Within ML-r2SCAN, Ga3ZnV4 (Ibam, no. 72) is found to have an energy of formation of -0.23 eV per atom.

Within ML-r2SCAN, a CaMg2/diamond(001) Schottky contact is found to have an interface energy of 3.46 J/m².

Within ML-r2SCAN, a ScIr/aluminum arsenide (110) Schottky contact is found to have an interface energy of 0.71 J/m².

Zr2Hf2B3S9 (Pmm2, no. 25) was studied in ML-DD-r2SCANH with spin-orbit coupling, where its predicted band gap equals 0.57 eV.